Estimated by a model fitted to DFT

A nearest-neighbor pair of a Cu interstitial and an O_C substitution in 4H-SiC was studied in ML-estimated HSE06, where its reaction energy gain for O_C(0) + Cu_i(+1) → O_C–Cu_i(+1) equals 1.72 eV.

Within surrogate HSE06, Sc on the Si sublattice next to Si substituting for N in β-Si3N4 is found to have a Fermi-level-dependent binding energy at mid-gap of 0.47 eV.

N at an O site next to a Sn atom occupying a Hf site in monoclinic HfO2 was studied in ML-estimated HSE06, where its energy lowering upon pairing, N_O(+2) + Sn_Hf(0) → N_O–Sn_Hf(+2) equals 0.39 eV.

Interstitial Na next to an O interstitial in cubic BN was studied in ML-estimated HSE06, where its binding energy for Na_i(+1) + O_i(0) → Na_i–O_i(+1) equals 0.81 eV.

Nb on Zn's site next to Y on In's site in crystalline InGaZnO4, with Ga and Zn ordered in rows was studied in ML-predicted HSE06, where its complex binding energy, Nb_Zn(+1) + Y_In(0) → Nb_Zn–Y_In(+1) equals 0.12 eV.

Within ML-HSE06, the Au-on-C substitution paired with an interstitial F atom at nearest-neighbour distance in C (Fd-3m) is found to have a charge-neutral pair binding energy of 3.59 eV.

Within surrogate HSE06, a complex of a single Si atom replacing O and the Fe_Al substitutional defect at nearest-neighbour separation in alpha-Al2O3 (R-3c) is found to have a fixed-charge binding energy for Fe_Al(0) + Si_O(0) → Fe_Al–Si_O(0) of 1.59 eV.

Within estimated HSE06, the La-on-Ga substitution in the first coordination shell of C substituting for In in In0.5Ga0.5As, with In and Ga in alternate (001) planes (the real alloy is mostly random) is found to have a charge-conserving binding energy for C_In(+1) + La_Ga(0) → C_In–La_Ga(+1) of 0.62 eV.

Within surrogate HSE06, Ga on As's site next to La on Ga's site in zinc-blende GaAs (F-43m) is found to have a binding energy (positive if they attract) (Ga_As(0) + La_Ga(0) → Ga_As–La_Ga(0)) of 0.45 eV.

The In_Zr-Ta_Zr complex in monoclinic ZrO2 was studied in ML-predicted HSE06, where its binding energy evaluated at the host's own trapped hole's level equals -0.05 eV.

Within ML-predicted HSE06, Br on O's site next to Si on Ti's site in anatase TiO2 is found to have a binding energy, neutral complex from neutral partners of 0.37 eV.

The nearest-neighbour pair of B substituting for Y and substitutional Cu on the Y site in bixbyite Y2O3 was studied in surrogate HSE06, where its reaction energy gain for B_Y(-1) + Cu_Y(-2) → B_Y–Cu_Y(-3) equals 0.24 eV.

The Cl_N-Nb_Al complex in wurtzite AlN was studied in ML-HSE06, where its binding energy (positive if they attract) (Cl_N(0) + Nb_Al(-1) → Cl_N–Nb_Al(-1)) equals 2 eV.

Cl on Si's site next to S on Si's site in c-Si was studied in estimated HSE06, where its charge-conserving binding energy for Cl_Si(+1) + S_Si(+1) → Cl_Si–S_Si(+2) equals 2.41 eV.

Within estimated HSE06, C on Si's site next to P on O's site in alpha-quartz SiO2 (P3221) is found to have a charge-neutral pair binding energy of 2.15 eV.

Within ML-predicted HSE06, Ti on the Ge sublattice with Te on the Ge sublattice as its nearest neighbour in germanium is found to have a pair binding energy at total charge +2 of 0.27 eV.

The Al_Ga-Cd_Ga pair in β-Ga2O3 was studied in surrogate HSE06, where its complex binding energy for total charge -1 equals 0.05 eV.

Ga on Si's site next to Sr on Ge's site in zinc-blende SiGe (F-43m) (an ordered alloy) was studied in ML-predicted HSE06, where its binding energy (positive if they attract) (Ga_Si(-1) + Sr_Ge(0) → Ga_Si–Sr_Ge(-1)) equals 0.46 eV.

Sb on Zn's site next to a vacancy of O in B4 ZnO was studied in ML-estimated HSE06, where its stabilization energy of the pair in Sb_Zn(+1) + v_O(+2) → Sb_Zn–v_O(+3) equals 0.69 eV.

Within estimated HSE06, one Ge atom in place of a host Hf atom next to La occupying one Hf site in HfZrO4 (Pc) (an ordered alloy) is found to have a pair binding energy (Ge_Hf(0) + La_Hf(-1) → Ge_Hf–La_Hf(-1)) of 0.4 eV.

Y on the Ca sublattice adjacent to Mg occupying one Ca site in CaF2 (Fm-3m) was studied in ML-estimated HSE06, where its binding energy for Mg_Ca(0) + Y_Ca(0) → Mg_Ca–Y_Ca(0) equals 0.39 eV.

The nearest-neighbour configuration of P substituting for La and an interstitial Mn atom in hexagonal La2O3 was studied in ML-HSE06, where its binding energy, neutral complex from neutral partners equals 1.51 eV.